Q: What does ML-DFT-r2SCAN give for Na4InSb4As (space group C2/c)?
A: The r2SCAN band gap before spin-orbit correction is 0.66 eV.

Task: estimate the ML-DFT-r2SCAN result for As3P7Ru4Rh (space group P-1, triclinic).
Answer: r2SCAN band gap before spin-orbit correction 0.29 eV

Q: What does ML-DFT-r2SCAN give for C7H8O9PbS (space group P-1, triclinic)?
A: The r2SCAN band gap before spin-orbit correction is 3.27 eV.

Q: What does ML-DFT-r2SCAN give for trilithium antimonide (Li3Sb) (space group Fm-3m, cubic)?
A: The r2SCAN band gap before spin-orbit correction is 1.11 eV.

Q: What does ML-DFT-r2SCAN give for P8H6O5Zn (space group C2/c, monoclinic)?
A: The r2SCAN band gap before spin-orbit correction is 3.36 eV.

Q: What does ML-DFT-r2SCAN give for Rb2Tl3ZnIn2Sn2Br17 (space group P21/c, monoclinic)?
A: The r2SCAN band gap before spin-orbit correction is 1.97 eV.

Task: estimate the ML-DFT-r2SCAN result for NaCrO3F (space group P21/m, monoclinic).
Answer: r2SCAN band gap before spin-orbit correction 2.89 eV

Q: What does ML-DFT-r2SCAN give for K7Ta(SeO4)6 (space group R-3, rhombohedral)?
A: The r2SCAN band gap before spin-orbit correction is 4.13 eV.

Task: estimate the ML-DFT-r2SCAN result for ordered Mg0.25Cd0.75SeO3 (space group P-1, triclinic).
Answer: r2SCAN band gap before spin-orbit correction 4.19 eV

Q: What does ML-DFT-r2SCAN give for K6InRhCl12 (space group I-4, tetragonal)?
A: The r2SCAN band gap before spin-orbit correction is 2.06 eV.

Q: What does ML-DFT-r2SCAN give for Cs4Zn4SnH16 (space group P21/c, monoclinic)?
A: The r2SCAN band gap before spin-orbit correction is 3.68 eV.

Q: What does ML-DFT-r2SCAN give for Ba2ScAlTe5 (space group Cmc21, orthorhombic)?
A: The r2SCAN band gap before spin-orbit correction is 1.24 eV.